Calculated results with some random noise added

compound	space group	system	functional	remark	result
zinc-blende ZnSe	F-43m	Cl on Se's site next to N on Se's site	approximate HSE06	-	binding energy of the complex (neutral pair from neutral constituents, > 0 is attractive) 2.57 eV
CuAu-type InGaAs₂	-	vacancy–silicon defect pair (VGa–SiIn), ordered arrangement of the alloy atoms	approximate HSE06	Si_In–v_Ga can rearrange into a lower defect; v_Ga can rearrange into a lower defect	binding energy of the complex (Si(In)⁺ + v(Ga)³⁻ ⇌ (Si(In)-v(Ga))²⁻, > 0 is attractive) 0.78 eV
baddeleyite (ZrO₂)	-	calcium–carbon defect pair (CaZr–CO)	approximate HSE06	the host may rearrange around Ca_Zr(0)	binding energy of the complex (neutral pair from neutral constituents, > 0 is attractive) 4.72 eV
cassiterite (SnO₂)	-	hydrogen–hydrogen defect pair (Hᵢ–Hᵢ)	approximate HSE06	-	binding energy of the complex (Hᵢ⁺ + Hᵢ⁺ ⇌ (Hᵢ-Hᵢ)²⁺, > 0 is attractive) -0.26 eV
periclase (MgO)	-	sodium–nitrogen defect pair (NaMg–NO)	approximate HSE06	-	binding energy of the complex (N(O)⁺ + Na(Mg)⁻ ⇌ (N(O)-Na(Mg))⁰, > 0 is attractive) 0.36 eV
HfZrO₄	Pc	tungsten–aluminum defect pair (WHf–AlHf), ordered arrangement of the alloy atoms	approximate HSE06	-	binding energy of the complex (Al(Hf)⁻ + W(Hf)²⁺ ⇌ (Al(Hf)-W(Hf))⁺, > 0 is attractive) 0.83 eV
4H-SiC	P6₃mc	hydrogen–carbon defect pair (Hᵢ–C(Si))	approximate HSE06	-	binding energy of the complex (C(Si)⁰ + Hᵢ⁺ ⇌ (C(Si)-Hᵢ)⁺, > 0 is attractive) 1.11 eV
cubic In₂O₃	-	vacancy–nitrogen defect pair (VIn–NO)	approximate HSE06	-	binding energy of the complex (neutral pair from neutral constituents, > 0 is attractive) 3.61 eV
diamond (C)	-	hydrogen–sulfur defect pair (Hᵢ–S(C))	approximate HSE06	-	binding energy of the complex (S(C)⁰ + Hᵢ⁻ ⇌ (S(C)-Hᵢ)⁻, > 0 is attractive) 1.37 eV
InGaZnO4	P2/m	Al on Zn's site next to a vacancy of Zn, an ordered alloy	approximate HSE06	the host may rearrange around v_Zn(0)	binding energy of the complex (neutral pair from neutral constituents, > 0 is attractive) 2.64 eV
Si-I	-	vacancy–arsenic defect pair (VSi–AsSi)	approximate HSE06	-	binding energy of the complex (As(Si)⁺ + v(Si)⁰ ⇌ (As(Si)-v(Si))⁺, > 0 is attractive) 0.96 eV
α-Ge	-	hydrogen–phosphorus defect pair (Hᵢ–P(Ge))	approximate HSE06	-	binding energy of the complex (E_F at the CBM, > 0 is attractive) 1.17 eV